ML-r2SCAN predicts that CsTl2GaF6 (R-3m) (at 300 K) has a median speed (heat carriers) of 1.25 km/s. ML-r2SCAN gives NiNb4Ge (I422) a reflectance (dip in reflectance) of 51.6 %. ML-HSE06 with spin–orbit coupling gives the MgSe1−xTex (x = 0.0625)/InxAl1−xAs (x = 0.6875) interface (substrate: InP(001)) an estimated second layer's gap of 1.01 eV. ML-r2SCAN gives ZnIr6Hf5 (Immm) a rms Fermi velocity of 5.48 ×10⁵ m/s.